- trirutile TiLi2F6, temp. 300 K: ML-r2SCAN meta-GGA isotopically pure lattice thermal conductivity 2.7 W/(m K)
- Rb2MnTiTe4 in Fddd: ML-r²SCAN+rVV10 estimated band gap 1.1 eV
- PdFeNa2F7 in Imma, Pd and Na on each other's sites, charge: 0: ML-r²SCAN+U energy to exchange two nearby atoms 1.2 eV
- Zn0.3125Mg0.6875S0.9375Te0.0625/AlAs0.625P0.25Sb0.125 heterojunction grown on GaAs(001): ML-HSE06 with spin–orbit coupling (remark: this method failed a lab check) electron barrier from the first layer into the second -0.2 eV
- VCu3S4 in P-43m, N-for-S substitution: ML-r²SCAN with HSE06 band edges (remark: further charges may be stable) transition level above valence band (0/-1) 0.7 eV
- corundum-type Lu2S3: ML-r2SCAN meta-GGA (remark: without LO-TO splitting) highest zone-center phonon 335 cm-1
- Na2YNpTe4 in P2/m, Te and Np on each other's sites, charge: 0: ML-r²SCAN+rVV10 energy to exchange two nearby atoms 5.3 eV
- ZrHfO5 in Pm-3m: ML-HSE06 hybrid DFT hole mass 1.3 m_e
- (310)-oriented In2Pr2BaO7 surface in P42/mnm: an ML model of the study of adsorption in HSE06+D4 (starting from r²SCAN's structures) adsorption energy of O by HSE06+D4 1.7 eV
- amorphous Zr0.36La0.26Hf0.23Si0.15O0.75N0.75: ML-r²SCAN with HSE06's shift (remark: a learned potential made the glass; this method failed a lab check) estimated Tauc gap 3.3 eV
- Ga2InZnScSrS8 in P3m1: ML-r2SCAN meta-GGA estimated band gap 1.2 eV
- Bi13Se24 in P-1: ML-r2SCAN meta-GGA plasma frequency 0.9 eV
- Co3Lu5Ac2Ge5O25 in Pbam: ML-r²SCAN+rVV10 electron effective mass 4 m_e
- B38H38O4 in P-1: ML-r²SCAN+rVV10 formation energy -0.3 eV/atom
- TiSi2/GaN (10-10) interface: ML-r²SCAN with HSE06 band edges (remark: this method failed a lab check) electron barrier 0.6 eV
- Ag3CsS2 in P-3m1: ML-r2SCAN meta-GGA bulk modulus 14 GPa